Estimated by a model fitted to DFT

Mn migration by the interstitial mechanism in AlN (P63mc) (wurtzite, charge +3) was studied in ML-predicted HSE06, where its migration barrier equals 2.13 eV.